Compound  Space group  Case  Functional  net moment change [μB]
triclinic BaCa2Si2Ag2S8  P-1  neutral S-site vacancy, sulfur chemical potential at its upper limit  ML-r2SCAN  0.01
tetragonal Co3IrPt2  P4/mmm  neutral Co-site vacancy, cobalt chemical potential at its upper limit  ML-r2SCAN  -0.57
Ti2Ge3Si  C2221  neutral Si vacancy, Si-rich  ML-r2SCAN  0.00
monoclinic MgHfO3  C2/c  neutral Hf-site vacancy, hafnium chemical potential at its upper limit  ML-r2SCAN  0.99
tetragonal La5Te3  I4/mmm  neutral La-site vacancy, lanthanum chemical potential at its upper limit  ML-r2SCAN  0.00
cubic PdRuSb  F-43m  neutral Sb-site vacancy, antimony chemical potential at its upper limit  ML-r2SCAN  0.01
tetragonal ZnGeP2  I-42d  neutral Zn-site vacancy, zinc chemical potential at its upper limit  ML-r2SCAN  0.00
tetragonal Sr2Cr3Ta2O2  I4/mmm  neutral Ta-site vacancy, tantalum chemical potential at its upper limit  ML-r2SCAN  0.04
orthorhombic Y3Mn2Ga9  Immm  neutral Y-site vacancy, yttrium chemical potential at its upper limit  ML-r2SCAN  0.06
hexagonal ZrSb2  P6/mmm  neutral Sb-site vacancy, antimony chemical potential at its upper limit  ML-r2SCAN  -0.01
monoclinic BaY(BO3)F2  P2  neutral Ba-site vacancy, barium chemical potential at its upper limit  ML-r2SCAN  1.91
hexagonal PtIr3  P-6m2  neutral Pt-site vacancy, platinum chemical potential at its upper limit  ML-r2SCAN  -0.01
orthorhombic V3Te4  Pnma  neutral vanadium-site vacancy, vanadium chemical potential at its upper limit  ML-r2SCAN  -4.19
cubic Ru21Sn2B6  Fm-3m  neutral Sn-site vacancy, tin chemical potential at its upper limit  ML-r2SCAN  0.01
monoclinic InGa2Al(BO3)4  C2  neutral Ga-site vacancy, gallium chemical potential at its upper limit  ML-r2SCAN  1.88
monoclinic S2Al9  P2_1/c  neutral S-site vacancy, sulfur chemical potential at its upper limit  ML-r2SCAN  0.00
tetragonal SrGe2As2  P4_2mc  neutral As-site vacancy, arsenic chemical potential at its upper limit  ML-r2SCAN  0.69
monoclinic LaAsO4  C2/c  neutral O-site vacancy, oxygen chemical potential at its upper limit  ML-r2SCAN  0.00
BaIn2Te2Se2  F222  neutral Te vacancy, Te-rich  ML-r2SCAN+rVV10  0.01
cubic ScNiAs  F-43m  neutral Ni-site vacancy, nickel chemical potential at its upper limit  ML-r2SCAN  0.00
orthorhombic PtTi2  Pnnm  neutral Ti-site vacancy, titanium chemical potential at its upper limit  ML-r2SCAN  0.07
ZnPdAl  P-62m  neutral Pd vacancy, Pd-rich  ML-r2SCAN  0.00
tetragonal Nb5Sn3  I4/mcm  neutral Nb-site vacancy, niobium chemical potential at its upper limit  ML-r2SCAN  0.00
cubic BaAu4Ge12  Im-3  neutral Ge-site vacancy, germanium chemical potential at its upper limit  ML-r2SCAN  0.00
cubic CaPd3O4  Pm-3n  neutral Ca-site vacancy, calcium chemical potential at its upper limit  ML-r2SCAN  0.02
famatinite Ga3AlAs4  -  neutral As-site vacancy, arsenic chemical potential at its upper limit  ML-r2SCAN  0.97
monoclinic LaAs2  C2/c  neutral La-site vacancy, lanthanum chemical potential at its upper limit  ML-r2SCAN  0.13
Ba6Sr4Zr5Sn5O30  P4/nmm  neutral Zr vacancy, Zr-rich  ML-r2SCAN  0.19
tetragonal MgCdO2  P-4m2  neutral Mg-site vacancy, magnesium chemical potential at its upper limit  ML-r2SCAN+rVV10  1.77
Sc6Ge5  Ibam  neutral Sc vacancy, Sc-rich  ML-r2SCAN  0.00
Cd6ZnO8  Fm-3m  neutral O vacancy, O-rich  ML-r2SCAN  -0.17
CdZn7Se8  F-43m  neutral Se vacancy, Se-rich  ML-r2SCAN  0.00